Estimates for ideal, clean interfaces

According to ML-predicted r²SCAN+rVV10, Cmcm DyCl3(001) on P-421m BaS3(100) has a work of separation of 0.3 J/m².